# ML estimates for known or invented materials (not first-principles results)

Ca2ZnC6 (space group P-3m1, #164) / ML-r2SCAN+rVV10 / cell volume per atom: 12.7 A^3/atom
Ca3Ti5Ga10Ni2 (space group C2/m, #12) / ML-DFT (r2SCAN) / cell volume per atom: 17.3 A^3/atom
HgPSe2S (space group P-1, #2) / ML-r2SCAN+rVV10 / cell volume per atom: 25.4 A^3/atom
LaAg35 (space group P4/mmm, #123) / ML-DFT (r2SCAN) / cell volume per atom: 18.0 A^3/atom
C20H34Ag4O8 (space group P-1, #2) / ML-r2SCAN+rVV10 / cell volume per atom: 8.64 A^3/atom
Bi4NbO7Br3 (space group Pc) / ML-r2SCAN+rVV10 / cell volume per atom: 17.8 A^3/atom
Ta2Cu8Ge (space group R-3) / ML-DFT (r2SCAN) / cell volume per atom: 13.1 A^3/atom
ULiN2 (space group P4/nmm) / ML-DFT (r2SCAN) / cell volume per atom: 12.3 A^3/atom
Ti4Cr9 (space group R-3m, #166) / ML-DFT (r2SCAN) / cell volume per atom: 13.5 A^3/atom
Mg6PdIn3 (space group P4/mmm, #123) / ML-DFT (r2SCAN) / cell volume per atom: 21.4 A^3/atom
La4Fe5 (space group I4/m, #87) / ML-DFT (r2SCAN) / cell volume per atom: 23.5 A^3/atom
Ti2AsSe6 (space group C2/m, #12) / ML-r2SCAN+rVV10 / cell volume per atom: 23.1 A^3/atom